{"compound": "amorphous In96Sn4 oxide", "method": "ML-r2SCAN with HSE06's shift", "remark": "a learned potential made the glass; this method failed a lab check", "refractive index n at λ = 633 nm": 2.16}
{"compound": "amorphous 49TiO2–26HfO2–25ZrO2 (mol%)", "method": "ML-r2SCAN with HSE06's shift", "remark": "a learned potential made the glass; this method failed a lab check", "refractive index n at λ = 633 nm": 2.27}
{"compound": "amorphous 96SiO2–4TiO2 (mol%)", "method": "ML-r2SCAN with HSE06's shift", "remark": "a learned potential made the glass; this method failed a lab check", "refractive index n at λ = 633 nm": 1.48}
{"compound": "amorphous 67SnO2–17GeO2–16BaO (mol%)", "method": "ML-r2SCAN with HSE06's shift", "remark": "a learned potential made the glass; this method failed a lab check", "refractive index n at λ = 633 nm": 1.97}
{"compound": "amorphous Zr0.6P0.4O1.339N0.574", "method": "ML-r2SCAN with HSE06's shift", "remark": "a learned potential made the glass; this method failed a lab check", "refractive index n at λ = 633 nm": 2.14}
{"compound": "amorphous Zr79Al18Si3 oxide", "method": "ML-r2SCAN with HSE06's shift", "remark": "a learned potential made the glass; this method failed a lab check", "refractive index n at λ = 633 nm": 2.11}
{"compound": "amorphous Nb34Mo34Hf19Al13 oxide", "method": "ML-r2SCAN with HSE06's shift", "remark": "a learned potential made the glass; this method failed a lab check", "refractive index n at λ = 633 nm": 1.98}
{"compound": "amorphous 95.8ZrO2–4.2Ta2O5 (mol%)", "method": "ML-r2SCAN with HSE06's shift", "remark": "a learned potential made the glass; this method failed a lab check", "refractive index n at λ = 633 nm": 2.20}
{"compound": "amorphous 91.9SiO2–8.1La2O3 (mol%)", "method": "ML-r2SCAN with HSE06's shift", "remark": "a learned potential made the glass; this method failed a lab check", "refractive index n at λ = 633 nm": 1.56}
{"compound": "amorphous N57Sb40H3 at 2.577 g/cm³", "method": "ML-r2SCAN with HSE06's shift", "remark": "a learned potential made the glass; this method failed a lab check", "refractive index n at λ = 633 nm": 2.7}
{"compound": "amorphous Nb37B44H19 (1.916 g/cm3)", "method": "ML-r2SCAN with HSE06's shift", "remark": "a learned potential made the glass; this method failed a lab check", "refractive index n at λ = 633 nm": 2.7}
{"compound": "amorphous Cu45Si21Lu18Ga16 oxide", "method": "ML-r2SCAN with HSE06's shift", "remark": "a learned potential made the glass; this method failed a lab check", "refractive index n at λ = 633 nm": 1.88}
{"compound": "amorphous Zn79In21 oxide", "method": "ML-r2SCAN with HSE06's shift", "remark": "a learned potential made the glass; this method failed a lab check", "refractive index n at λ = 633 nm": 2.15}
{"compound": "amorphous Zr64Si17Al15Hf4 oxide", "method": "ML-r2SCAN with HSE06's shift", "remark": "a learned potential made the glass; this method failed a lab check", "refractive index n at λ = 633 nm": 2.01}
{"compound": "amorphous Mg83Si17 oxide", "method": "ML-r2SCAN with HSE06's shift", "remark": "a learned potential made the glass; this method failed a lab check", "refractive index n at λ = 633 nm": 1.66}
{"compound": "amorphous 78.8SrO–21.2La2O3 (mol%)", "method": "ML-r2SCAN with HSE06's shift", "remark": "a learned potential made the glass; this method failed a lab check", "refractive index n at λ = 633 nm": 1.94}
{"compound": "amorphous 44.9Nb2O5–46.4SiO2–8.7TiO2 (mol%)", "method": "ML-r2SCAN with HSE06's shift", "remark": "a learned potential made the glass; this method failed a lab check", "refractive index n at λ = 633 nm": 1.93}
{"compound": "amorphous Al0.7Si0.19Ca0.11O0.973N0.378", "method": "ML-r2SCAN with HSE06's shift", "remark": "a learned potential made the glass; this method failed a lab check", "refractive index n at λ = 633 nm": 1.78}
{"compound": "amorphous 38.9Ta2O5–52.8BaO–8.3ZrO2 (mol%)", "method": "ML-r2SCAN with HSE06's shift", "remark": "a learned potential made the glass; this method failed a lab check", "refractive index n at λ = 633 nm": 1.93}
{"compound": "amorphous Si85La15 oxynitride with 6% N", "method": "ML-r2SCAN with HSE06's shift", "remark": "a learned potential made the glass; this method failed a lab check", "refractive index n at λ = 633 nm": 1.60}
{"compound": "amorphous Si63Zr24Al8Sr5 oxide", "method": "ML-r2SCAN with HSE06's shift", "remark": "a learned potential made the glass; this method failed a lab check", "refractive index n at λ = 633 nm": 1.65}
{"compound": "amorphous Si62B25Na13 oxide", "method": "ML-r2SCAN with HSE06's shift", "remark": "a learned potential made the glass; this method failed a lab check", "refractive index n at λ = 633 nm": 1.47}
{"compound": "amorphous Al97Hf3 oxide", "method": "ML-r2SCAN with HSE06's shift", "remark": "a learned potential made the glass; this method failed a lab check", "refractive index n at λ = 633 nm": 1.69}
{"compound": "amorphous Hf0.67Mg0.25Y0.08O0.481N0.819", "method": "ML-r2SCAN with HSE06's shift", "remark": "a learned potential made the glass; this method failed a lab check", "refractive index n at λ = 633 nm": 2.44}
{"compound": "amorphous Ta67Te16W13Ti4 oxide", "method": "ML-r2SCAN with HSE06's shift", "remark": "a learned potential made the glass; this method failed a lab check", "refractive index n at λ = 633 nm": 2.09}
{"compound": "amorphous 67SnO2–33SiO2 (mol%)", "method": "ML-r2SCAN with HSE06's shift", "remark": "a learned potential made the glass; this method failed a lab check", "refractive index n at λ = 633 nm": 1.85}
{"compound": "amorphous 58TiO2–13.6Ga2O3–15.9SiO2–12.5WO3 (mol%)", "method": "ML-r2SCAN with HSE06's shift", "remark": "a learned potential made the glass; this method failed a lab check", "refractive index n at λ = 633 nm": 2.05}
{"compound": "amorphous La95Zr5 oxide", "method": "ML-r2SCAN with HSE06's shift", "remark": "a learned potential made the glass; this method failed a lab check", "refractive index n at λ = 633 nm": 2.09}
{"compound": "amorphous In65Sn19Al16 oxide", "method": "ML-r2SCAN with HSE06's shift", "remark": "a learned potential made the glass; this method failed a lab check", "refractive index n at λ = 633 nm": 2.05}
{"compound": "amorphous 36SiO2–36GeO2–28HfO2 (mol%)", "method": "ML-r2SCAN with HSE06's shift", "remark": "a learned potential made the glass; this method failed a lab check", "refractive index n at λ = 633 nm": 1.69}
{"compound": "amorphous 80.2TeO2–18Nb2O5–1.8Al2O3 (mol%)", "method": "ML-r2SCAN with HSE06's shift", "remark": "a learned potential made the glass; this method failed a lab check", "refractive index n at λ = 633 nm": 2.18}
{"compound": "amorphous 77.5ZnO–4.7In2O3–9.4SnO2–8.4SiO2 (mol%)", "method": "ML-r2SCAN with HSE06's shift", "remark": "a learned potential made the glass; this method failed a lab check", "refractive index n at λ = 633 nm": 2.00}